A fitted model's guesses.

ML-r2SCAN gives RbPt4In2 (I4/mcm) an elastic modulus (E) of 82 GPa.